Surrogate-model predictions

ML-r²SCAN+rVV10 predicts that a Ba(110) coating on Si-terminated CoSi(111) (remark: this method has passed no lab check, and failed one on pairs that react) has a work of separation W_sep of 2.5 J/m². ML-r²SCAN+rVV10 gives C-type Dy2O3(110) on cubic LiI(110) a work of separation W_sep of 0.7 J/m². ML-r²SCAN+rVV10 gives Fd-3m LaRu2(110) on P6/mmm ScB2(10-11) a work of separation W_sep of 3.7 J/m². ML-r²SCAN+rVV10 predicts that Pnma Fe3C(110) on P-3m1 BaMg2P2(10-11) (remark: this method failed a lab check: work of separation) has a work of separation W_sep of 1.4 J/m².